Pt(111)/Rb₂HgO₂(001) by ML-r²SCAN+rVV10 with HSE06 band edges (remark: this method failed a lab check) → n-type SBH 2.70 eV